Output of a DFT surrogate (not simulated directly)

With ML-r²SCAN, we obtain for the (101) facet of Sc4As3Se in No. 65 a work function φ of 3.63 eV.
With ML-r²SCAN, we obtain for La0.67Si0.33O1.427N0.159 glass (remark: a learned potential made the glass) a ΔEf of -3.26 eV atom⁻¹.
With ML-r2SCAN+rVV10 with HSE06 band edges, we obtain for tetragonal OsAl2(001) on a trigonal BaZnO2(10-10) substrate a valence band offset ΔEv (positive if lower in BaZnO2) of 2.73 eV.
Calculations on a N-on-O substitution in AlCd2AgO4 in No. 121 with ML-DD-RSH-CAM (remark: further charges may be stable) yield a transition level ε(+/0) measured from the VBM of 0.71 eV.